Note: every value here is a machine-learned estimate of the named method's result; none was calculated or measured. Some random noise has been added.

We consider Fe (110) on delafossite-structured PdCoO₂ (011̄2) with Cl at an areal density of 7.0 nm^-2 trapped beneath the film (remark: this method has passed no lab check, and failed one on pairs that react), for which the ML-estimated r²SCAN+rVV10 film-substrate work of separation (including relaxation, with the impurity remaining on the surface where it is more stable) is about 0.4 J m⁻².
The ML-estimated r2SCAN meta-GGA prediction for the film-substrate work of separation (including relaxation, with the impurity remaining on the surface where it is more stable) of the CuAu (101)/rhombohedral oxyfluoride-structured YOF (0001) boundary decorated with 4.0e14 F atoms per square centimetre (remark: not checked against measurements) is 0.3 J m⁻².
Going by ML-estimated r2SCAN meta-GGA, the work of separation after relaxation for Be (0001) on aluminium diboride-structured YB₂ (101̄1) with a sheet density of 3.8e14 S atoms per cm² between them (remark: not checked against measurements) should be 0.4 J m⁻².
Within ML-estimated r2SCAN meta-GGA, the relaxed interfacial work of separation for Zr (0001) deposited over N at a coverage of 0.42 ML on Ti-ended aluminium diboride-structured TiB₂ (0001) (remark: not checked against measurements) comes to about 4.3 J m⁻².
In ML-estimated r2SCAN meta-GGA, the separation energy per unit area (after relaxation, impurity kept on the side that minimizes the energy) associated with a film of In (101) on rock salt-structured LiF (001) with a sheet density of 1.3e15 Cl atoms per cm² at the interface (remark: not checked against measurements) is about 0.13 J m⁻².
Turning to the Sn (100)/FeB-structured TiSi (001) stack with C at 0.25 monolayer coverage between the layers (remark: this method has passed no lab check, and failed one on pairs that react), the ML-estimated r²SCAN+rVV10 work of adhesion (energy per area to part the interface into relaxed surfaces, leaving the impurity where the energy is lower) amounts to 1.51 J m⁻².
Turning to a film of Ag (001) on rutile-structured IrO₂ (101) with C at an areal density of 12.2 nm^-2 at the interface (remark: this method has passed no lab check, and failed one on pairs that react), the ML-estimated r²SCAN+rVV10 relaxed film-substrate work of separation amounts to 0.2 J m⁻².
For the work of separation after relaxation for an interface holding 0.90 ML of Cr between Ag (001) and delafossite-structured PtCoO₂ (011̄2) (remark: this method has passed no lab check, and failed one on pairs that react), the ML-estimated r²SCAN+rVV10 value is 2.3 J m⁻².
With exchange and correlation described by ML-estimated r2SCAN meta-GGA, the relaxed interfacial work of separation for the Rh (111)/ZrO₂ (1̄11) (baddeleyite type) junction incorporating Cl at 5.3 atoms per nm² (remark: not checked against measurements) is 0.0 J m⁻².
Estimated relaxed work of adhesion for the Mo (110)/HfO₂ (001) (tetragonal zirconia type) interface with a sheet density of 4.7e14 O atoms per cm² (remark: not checked against measurements) (ML-estimated r2SCAN meta-GGA): 1.7 J m⁻².
The interfacial work of separation obtained with ML-estimated r²SCAN+rVV10 for the Ir (111)-on-ruthenium diboride-structured OsB₂ (210) interface carrying a sheet density of 1.3e15 O atoms per cm² (remark: this method has passed no lab check, and failed one on pairs that react) is 0.6 J m⁻².
In ML-estimated r²SCAN+rVV10, the interfacial work of separation (both surfaces relaxed, impurity retained by the one that binds it more strongly) associated with a film of NiAl (110) on molybdenum disilicide-structured MoSi₂ (001) with 9.8e14 atoms/cm² of N at the interface (remark: this method has passed no lab check, and failed one on pairs that react) is about 2.52 J m⁻².
Within the ML-estimated r²SCAN+rVV10 approximation, the relaxed work of separation (impurity left on the energetically preferred surface) for the NiAl (110)/Ti-ended aluminium diboride-structured TiB₂ (0001) junction incorporating F at a coverage of 1/4 ML (remark: this method has passed no lab check, and failed one on pairs that react) takes the value about 1.8 J m⁻².
Here the relaxed work of separation for Au (111) on rutile-structured RuO₂ (100) with 8.2 atoms/nm² of Si between them (remark: not checked against measurements) is given by ML-estimated r2SCAN meta-GGA as about 0.50 J m⁻².
For the relaxed separation work of NiAl (110) on TaN (112̄0) (ε-TaN type) with a sheet density of 2.9e14 F atoms per cm² trapped beneath the film (remark: not checked against measurements), ML-estimated r2SCAN meta-GGA yields 0.68 J m⁻².
Note on the interface between Co (0001) and zircon-structured ScPO₄ (100) containing an amount of P equivalent to 2/3 ML (remark: not checked against measurements): relaxed film-substrate work of separation with ML-estimated r2SCAN meta-GGA is 0.1 J m⁻².
In this work, the work of separation for the interface between In (101) and Co2Si-structured Ni₂Si (210) containing a sheet density of 1.2e15 Cl atoms per cm² (remark: this method has passed no lab check, and failed one on pairs that react) at the ML-estimated r²SCAN+rVV10 level is about 0.8 J m⁻².
Property: work of separation after relaxation; system: an interface holding 0.86 ML of Ti between Mg (0001) and B-ended aluminium diboride-structured MgB₂ (0001) (remark: not checked against measurements); ML-estimated r2SCAN meta-GGA value: 2.66 J m⁻².
